Surrogate-model predictions

| compound | space group | case | functional | remark | result |
|---|---|---|---|---|---|
| HfZrO4 | Pc | Sc_Hf substitution beside Fe in place of one Hf atom, an ordered alloy | ML-estimated HSE06 | shallow levels aren't counted | ε(-1/-2) above the valence band maximum 1.3 eV |
| bixbyite Y2O3 | - | Te occupying one O site and B occupying one Y site on neighbouring sites | estimated HSE06 | shallow levels aren't counted | ε(+5/+4) − E_V 0.18 eV |
| θ-Al2O3 | - | nearest-neighbor pair of Ti in place of one Al atom and Si on the Al site | surrogate HSE06 | shallow levels aren't counted | +2/+1 ionization level above the VBM 3.09 eV |
| wurtzite GaN | P63mc | La-on-Ga substitution immediately neighbouring In on the Ga sublattice | ML-HSE06 | shallow levels aren't counted | +1/0 charge-state transition energy above the VBM 0.21 eV |